ML estimates for possibly hypothetical materials:

ML-r2SCAN predicts that Cu/P site exchange in trigonal copper thiophosphate (Cu3PS4) (P3, No. 143) (charge: 0) has a formation energy of a pair of neighbouring anti-site defects of 2.52 eV.
ML-r2SCAN gives Hg/Mg site exchange in orthorhombic Hg1 Mg2 S3 (Fdd2, No. 43) (charge: 0) a formation energy of a pair of neighbouring anti-site defects of 0.01 eV.
ML-r2SCAN gives Sr and Ta on each other's sites in SrTa2N2 (R-3m) (charge: 0) a formation energy of a pair of neighbouring anti-site defects of 5.27 eV.
ML-r2SCAN predicts that Ge/Al site exchange in orthorhombic Al4 As11 Ga8 Ge1 (Pnma, No. 62) (charge: 0) has a formation energy of a pair of neighbouring anti-site defects of 0.49 eV.
ML-r2SCAN+U predicts that Be/Ni site exchange in cubic Be1 Ni2 O4 (Fd-3m, No. 227) (charge: 0) has a formation energy of a pair of neighbouring anti-site defects of 1.29 eV.
ML-r2SCAN gives Pu/O site exchange in tetragonal Ce1 O10 Pu4 (I4/mmm, No. 139) (charge: 0) a formation energy of a pair of neighbouring anti-site defects of 8.82 eV.
ML-r2SCAN predicts that Cu/Mn site exchange in cubic Cu3 Mn1 (Pm-3m, No. 221) (charge: 0) has a formation energy of a pair of neighbouring anti-site defects of -0.12 eV.
ML-r2SCAN gives Pd/Te site exchange in tetragonal O6 Pd1 Te1 Zn1 (P4_2nm, No. 102) (charge: 0) a formation energy of a pair of neighbouring anti-site defects of 1.45 eV.
ML-r2SCAN+rVV10 predicts that S/Se site exchange in trigonal La1 P2 S7 Se3 Y11 (P3m1, No. 156) (charge: 0) has a formation energy of a pair of neighbouring anti-site defects of -0.08 eV.
ML-r2SCAN+U predicts that Zn/Mn site exchange in monoclinic Mg2 Mn2 Mo3 O12 Zn1 (C2/c, No. 15) (charge: 0) has a formation energy of a pair of neighbouring anti-site defects of 0.08 eV.
ML-r2SCAN predicts that Al and Hf on each other's sites in Hf3Al4C6 (R-3m) (charge: 0) has a formation energy of a pair of neighbouring anti-site defects of 3.15 eV.
ML-r2SCAN+rVV10 gives Gd/Si site exchange in tetragonal Gd1 Se3 Si1 (P4_2/mnm, No. 136) (charge: 0) a formation energy of a pair of neighbouring anti-site defects of 3.45 eV.
ML-r2SCAN predicts that Nb/Ba site exchange in hexagonal Ba4 Nb2 O9 (P6_3/m, No. 176) (charge: 0) has a formation energy of a pair of neighbouring anti-site defects of 4.52 eV.
ML-r2SCAN+rVV10 predicts that Al/Ge site exchange in orthorhombic Al1 Ge2 P1 (Pmm2, No. 25) (charge: 0) has a formation energy of a pair of neighbouring anti-site defects of 0.88 eV.
ML-r2SCAN predicts that Mg/O site exchange in monoclinic Ir2 Mg1 O4 (C2/m, No. 12) (charge: 0) has a formation energy of a pair of neighbouring anti-site defects of 8.10 eV.
ML-r2SCAN gives C/Mo site exchange in orthorhombic C2 Ho1 Mo1 (Pnma, No. 62) (charge: 0) a formation energy of a pair of neighbouring anti-site defects of 7.33 eV.
ML-r2SCAN predicts that As/In site exchange in cubic indium arsenide (InAs) (F-43m, No. 216) (charge: 0) has a formation energy of a pair of neighbouring anti-site defects of 2.88 eV.
ML-r2SCAN predicts that O and Se on each other's sites in Rb3Lu2AsSeO6 (I4/mmm) (charge: 0) has a formation energy of a pair of neighbouring anti-site defects of 3.73 eV.
ML-r2SCAN+U predicts that Cr/Pb site exchange in tetragonal Cr1 F6 Pb1 (I4/mmm, No. 139) (charge: 0) has a formation energy of a pair of neighbouring anti-site defects of 2.97 eV.
ML-r2SCAN+rVV10 gives Bi and Ba on each other's sites in Ba5Bi3 (P63/mcm) (charge: 0) a formation energy of a pair of neighbouring anti-site defects of 4.47 eV.
ML-r2SCAN gives U/Ba site exchange in rhombohedral Ba6 O24 Pb4 Sr2 U3 W1 (R-3, No. 148) (charge: 0) a formation energy of a pair of neighbouring anti-site defects of 3.24 eV.
ML-r2SCAN predicts that Ga/Ca site exchange in monoclinic calcium gallate (CaGa2O4) (P2_1/m, No. 11) (charge: 0) has a formation energy of a pair of neighbouring anti-site defects of 3.69 eV.
ML-r2SCAN gives Cu/Ta site exchange in orthorhombic Cu2 Er1 Ta1 (Pnma, No. 62) (charge: 0) a formation energy of a pair of neighbouring anti-site defects of 1.36 eV.
ML-r2SCAN gives Rb and Ni on each other's sites in RbNi4(PO4)3 (Pnnm) (charge: 0) a formation energy of a pair of neighbouring anti-site defects of 4.19 eV.